Machine-learning estimates, not calculations

{"formula": "SiC", "case": "F_Si-V_Si pair in charge state -1, 4H", "xc": "ML-predicted HSE06", "diffusion barrier [eV]": 5.67}
{"formula": "monoclinic ZrO2", "case": "Ca(Zr) diffusing via V(Zr) [-6]", "xc": "surrogate r2SCAN", "migration barrier [eV]": 2.61}